Estimates, from a fitted model

Columns: ML-estimated transverse sound velocity [km s⁻¹]; ML-estimated incompressibility [GPa]; ML-estimated linear thermal expansion coefficient [10⁻⁶ K⁻¹]; ML-estimated Debye temperature θ_D [K]; ML-estimated formation enthalpy [eV/atom]
SbHfRh is 2.5, 146, 7.7, 297, -1.0
Al2Mn2Mg5Ge3O18 is 4.2, 144, 6.8, 631, -2.6
Ti0.75Sc0.25B1.97 is 7.6, 232, 7.2, 1152, -1.1
MgH4SO6 is 3.2, 39.7, 20.4, 484, -1.7
Pd3Bi4S9 is 1.7, 43.2, 11.7, 196, -0.38
Tm0.51Dy0.49Sn2 is 2.1, 64, 14.7, 230, -0.64
Zn4Sb6N12O0.06S0.94 is 2.9, 98, 7.1, 370, 0.10
NiHfSb is 2.3, 131, 10.9, 284, -0.67
Zr1.12Sb0.9Ir0.9604Ru0.0196 is 2.5, 158, 7.1, 286, -1.0
Ga2BeO4 is 4.4, 210, 7.6, 670, -2.5
SLi is 3.2, 31.8, 25.1, 401, -1.1
Zr1.0528Er0.0672Ir0.98In0.9 is 2.1, 155, 9.2, 246, -0.75
Er0.92Ho0.08Sb is 2.2, 66, 11.1, 235, -1.2
hexagonal SnV3S6 (P63/mcm) is 3.0, 66, 13.2, 325, -1.0
cubic W3Rh0.1Pt0.9 (Pm-3n) is 2.5, 345, 6.1, 313, -0.06
Ag3In2Ba3As5 is 2.1, 51, 14.8, 216, -0.71
MgCl1.8Br0.2 is 2.4, 25.0, 25.4, 272, -2.2
Ni4Sb8.89Sn3.11 is 2.3, 80, 13.4, 235, -0.23
cubic TiRhSn0.95Ge0.05 (F-43m) is 2.5, 136, 9.1, 311, -0.67
Hf0.55Zr0.45B2 is 5.3, 247, 5.8, 788, -1.1
ErBa2RbO4 is 2.6, 79, 13.2, 301, -3.0
Ni3GeC2 is 3.2, 184, 11.1, 449, 0.02
Co3Ni5 is 3.2, 188, 13.2, 463, -0.03
PdTe2O6 is 2.5, 62, 9.7, 316, -1.0